At the ML-DFT-r2SCAN level, a (001)-oriented surface of intermetallic La6AgGa (space group No. 139) shows a surface energy of 0.77 J m-2.